Estimates for ideal, clean interfaces

We ran estimated r2SCAN+rVV10 on a film of C49 ZrSi₂(010) on cubic LuMg(110) and found that its work of separation is 3.3 J/m². We ran estimated r2SCAN+rVV10 on a film of orthorhombic Sr₂PdO₃(101) on rhombohedral TiNb₃O₆(101̄1) and found that its work of separation is 1.2 J/m². We ran estimated r2SCAN+rVV10 on the interface between Sc(0001) and Ga₂O₃(010) (β-gallia structure) (remark: this method failed a lab check: a work of adhesion's change between two substrates) and found that its work of separation is 4.22 J/m². We ran estimated r2SCAN+rVV10 on P4/mmm TiAl(001) on C2/m As2Te3(001) (remark: this method failed a lab check: work of separation) and found that its work of separation is 3.52 J/m². When a film of tetragonal AgAuF₄(100) on rhombohedral NaN₃(011̄2) is calculated with estimated r2SCAN+rVV10, the work of separation is 0.57 J/m². We ran estimated r2SCAN+rVV10 on a film of face-centered cubic Pb(111) on rhombohedral YOF(0001) (remark: this method failed a lab check: work of separation) and found that its work of separation is 0.29 J/m². We ran estimated r2SCAN+rVV10 on a film of orthorhombic ScSi(111) on tetragonal Nb₃Si(100) and found that its work of separation is 2.96 J/m². When Pm-3m ScPd3(100) on Pnma ZrPtGe(001) is calculated with estimated r2SCAN+rVV10, the work of separation is 3.37 J/m². We ran estimated r2SCAN+rVV10 on a film of orthorhombic Cr₃C₂(100) on hexagonal NbN(101̄0) and found that its work of separation is 3.88 J/m². We ran estimated r2SCAN+rVV10 on a film of cubic ScPt(110) on γ-Ni(111) and found that its work of separation is 3.63 J/m². We ran estimated r2SCAN+rVV10 on a film of rhombohedral ScBO₃(101̄4) on orthorhombic Al₂TiO₅(010) and found that its work of separation is 1.07 J/m². When a film of orthorhombic Ir₂Si(001) on rhombohedral RbHoS₂(0001) is calculated with estimated r2SCAN+rVV10 (remark: this method failed a lab check: work of separation), the work of separation is 0.39 J/m². We ran estimated r2SCAN+rVV10 on the interface between Li(110) and Ca-ended CaSnO₃(010) (orthorhombic perovskite structure) (remark: this method failed a lab check: a work of adhesion's change between two substrates) and found that its work of separation is 1.13 J/m². We ran estimated r2SCAN+rVV10 on a film of ζ-Fe2N-type V₂C(010) on β-Co(111) and found that its work of separation is 4.64 J/m². When a film of cubic V₃Ge(110) on tetragonal BaTiO₃(110) is calculated with estimated r2SCAN+rVV10 (remark: this method failed a lab check: work of separation), the work of separation is 2.57 J/m². When Fd-3m ZrMo2(100) on I4/mmm NbGa3(112) is calculated with estimated r2SCAN+rVV10, the work of separation is 4.18 J/m². When I41md NbAs(001) on I41/amd Sn(110) is calculated with estimated r2SCAN+rVV10, the work of separation is 2.92 J/m². We ran estimated r2SCAN+rVV10 on a film of tetragonal KrF₂(112) on orthorhombic SiSe₂(010) and found that its work of separation is 0.23 J/m². We ran estimated r2SCAN+rVV10 on a film of hexagonal LaGa₂(0001) on body-centered cubic Mo(110) and found that its work of separation is 3.66 J/m². When a film of hexagonal Co(101̄0) on FeB-type ZrGe(001) is calculated with estimated r2SCAN+rVV10, the work of separation is 3.12 J/m². When a film of cubic NbC(100) on tetragonal Ba₃SiO₅(001) is calculated with estimated r2SCAN+rVV10 (remark: this method failed a lab check: work of separation), the work of separation is 1.11 J/m². When a film of orthorhombic BaCl₂(100) on cubic ScN(100) is calculated with estimated r2SCAN+rVV10, the work of separation is 0.36 J/m². We ran estimated r2SCAN+rVV10 on P63/mmc Mg(10-10) on Fm-3m TbN(100) (remark: this method failed a lab check: work of separation) and found that its work of separation is 1.21 J/m². When a film of γ-Ni(111) on monoclinic Cu₆Sn₅(001) is calculated with estimated r2SCAN+rVV10, the work of separation is 2.91 J/m².